Throughout this document, values are a machine-learned model's estimates of what the named functional would produce, not calculations or measurements. Some random noise has been added.

This section concerns substitutional P on the Si site at the interface that Si (111) forms with ReSi (remark: an idealized interface), whose segregation energy (energy change on moving the dopant from inside the semiconductor to its most stable interface site) in estimated DFT-r2SCAN is about -0.6 eV.
According to estimated DFT-r2SCAN, the interfacial dopant segregation energy for an interface between Mg and Si (111) containing the Sb-on-Si substitution (remark: an idealized interface) equals -0.8 eV.
Turning to the Ni_i–Be_Si center in zinc-blende Si0.5Ge0.5 (an ordered alloy), the estimated DFT-HSE06 binding energy (neutral pair from neutral constituents, positive = bound) amounts to about 1.59 eV.
For Ti (0001) on Al-terminated Ti2AlC (0001) (211 MAX structure) with N at 0.86 monolayer coverage where the two meet (remark: this method has passed no lab check, and failed one on pairs that react), the estimated r2SCAN+rVV10 work of adhesion (energy per area to part the interface into relaxed surfaces, leaving the impurity where the energy is lower) is 1.8 J m-2.
When AgMg (110) on Mg-terminated MgB2 (0001) (aluminium diboride structure) with B at a coverage of 2/3 ML where the two meet (remark: not checked against measurements) is treated with estimated DFT-r2SCAN, the relaxed work of adhesion is about 1.83 J m-2.
